Estimated by a model fitted to DFT

anatase TiO2, Ge at a site normally held by Ti and H at an interstitial site side by side / ML-estimated HSE06 / binding energy when E_F lies at the conduction band's bottom: 0.1 eV
monoclinic Ga2O3, Ca on the Ga sublattice immediately neighbouring the Mg_Ga substitutional defect / surrogate HSE06 / binding energy associated with Ca_Ga(0) + Mg_Ga(0) → Ca_Ga–Mg_Ga(0): 0.55 eV
wurtzite ZnO, Co interstitial next to a single Li interstitial / ML-predicted HSE06 / binding energy at E_F = mid-gap: -0.4 eV
SiC in P63mc, tin hopping via vacancies, 4H, on C's site, paired with a vacancy of C, charge -1 / ML-predicted r2SCAN / migration barrier: 4.83 eV
bixbyite Y2O3, P atom at an interstitial site in charge state +5 / estimated r2SCAN / rate-limiting migration barrier: 2.88 eV
zinc-blende AlAs, Ag_Al-H_i complex / ML-HSE06 / Fermi-level-dependent binding energy at mid-gap: 1.31 eV
HfO2 in Pca21, nearest-neighbor pair of selenium substituting for oxygen and carbon substituting for hafnium / ML-predicted HSE06 (remark: shallow levels aren't counted) / ε(+6/+4) measured down from the conduction band edge: 5.18 eV
TiN, Ru(N) diffusing via V(N), rock-salt / estimated r2SCAN / activation energy for migration: 3.9 eV
diamond, complex of a N atom occupying a C site and a Nb atom occupying a C site / ML-estimated HSE06 / binding energy (attraction positive) for N_C(0) + Nb_C(+1) → N_C–Nb_C(+1): 2.2 eV
ZnS in F-43m, migration of interstitial bromine, zinc-blende, charge +1 / ML-predicted r2SCAN / long-range migration barrier: 0.65 eV
zinc-blende GaP in F-43m, complex of selenium in place of one phosphorus atom and silicon replacing a gallium atom / ML-estimated HSE06 / neutral binding energy: -0.17 eV
α-quartz SiO2, single Na interstitial and one Na atom in place of a host Si atom on neighbouring sites / surrogate HSE06 / binding energy (positive if they attract) (Na_Si(0) + Na_i(+1) → Na_Si–Na_i(+1)): 1.4 eV